Machine-learning estimates (not first-principles results).

ML-r²SCAN run on CoVO4 [I-4, No. 82] finished: effective mass (holes) = 6 m₀
ML-r2SCAN+rVV10 run on PbLa2O4 [P-1] finished: effective mass (holes) = 2.3 m₀